Machine-learning estimates, not calculations

crystal & space group & case & theory & migration barrier [eV] \\
\hline
ZrO2 & P42/nmc & Cr migration by the interstitial mechanism, tetragonal, charge +2 & ML-HSE06 & 2.28 \\